Machine-learned estimates follow: all values approximate what the named method would give, and none is a calculation or measurement. Some random noise has been added.

If surrogate r2SCAN is used for Se on a host lattice site at the Si(110) face beneath a layer of YAu (relaxed from COD 1510318) (remark: an idealized interface), the resulting segregation energy (negative when the best interface site is more stable than a site inside the semiconductor) is -2.42 eV.
The neutral-pair binding energy for the N monovacancy and Ca on the B sublattice on neighbouring sites in bulk hexagonal BN, according to surrogate HSE06, is about 6.08 eV.
Applied to the defect in Si made by adding an interstitial Sc atom to the vacancy-dopant cluster Ga3V (remark: all defects neutral), surrogate HSE06 gives the binding energy of the added interstitial as about 1.93 eV.
Next is the N_Si substitutional defect in the interfacial region of ScPt3/Si(001) (remark: an idealized interface), where surrogate r2SCAN puts the segregation energy (best interface site versus semiconductor bulk, negative values favour pile-up) at about -1.49 eV.
The surrogate HSE06 result for the pair binding strength (energy by which the neutral pair lies below its separate neutral constituents) of a complex of C on the Si sublattice and Ni occupying one Si site at nearest-neighbour separation in SiGe (F-43m) is about 0.5 eV.
With exchange and correlation described by surrogate r2SCAN, the energy of segregation (dopant at the optimal interface site minus dopant in the semiconductor) for one Si atom in place of a host Ge atom where amorphous Al0.8Y0.2O1.5 meets Ge(001) (remark: an idealized interface; a learned potential made the glass) is -1.96 eV.
Result for the complex formed when the Fe interstitial joins the vacancy-dopant cluster In4V in silicon, surrogate HSE06 level, incremental binding energy (separate cluster and interstitial minus the combined complex, all neutral): 2.0 eV.
Evaluating the binding energy (drop in energy from two distant neutral defects to one neutral pair) for a complex of P occupying one Se site and N on the Se sublattice at nearest-neighbour separation in zinc-blende ZnSe with surrogate HSE06 gives 1.03 eV.
Entry for Cu(001) on ruthenium diboride-type RuB2(110) with 9.1e14 atoms/cm² of Cr between them (remark: not checked against measurements): surrogate r2SCAN work of adhesion (energy per area to part the interface into relaxed surfaces, leaving the impurity where the energy is lower) = about 3.56 J/m2.
Result for the nearest-neighbour configuration of the O vacancy and substitutional Cu on the La site in La2O3 (P-3m1) (remark: all defects neutral), surrogate HSE06 level, binding energy: 5.11 eV.
Our surrogate r2SCAN estimate of the separation energy per unit area (after relaxation, impurity kept on the side that minimizes the energy) for the Ni(111)/tetragonal zirconia-type ZrO2(101) boundary decorated with S at an areal density of 6.6 nm^-2 (remark: not checked against measurements) is 0.0 J/m².
Result for the Pb(001)/B-ended aluminium diboride-type NbB2(0001) stack with a sheet density of 1.1e15 H atoms per cm² between the layers (remark: this method has passed no lab check, and failed one on pairs that react), surrogate r2SCAN+rVV10 level, work of separation after relaxation: 0.38 J/m2.
At the surrogate HSE06 level, the complex binding energy (sum of the two neutral formation energies minus that of the neutral pair) for a complex of the Mg-on-Ge substitution and a single Ta atom replacing Ge at nearest-neighbour separation in SiGe, ordered as zinc blende (the real alloy is random) is 1.5 eV.
